crystal	space group	theory	maximum plasma frequency [eV]
AuWNb14	Cmmm, orthorhombic	ML-r2SCAN	6.10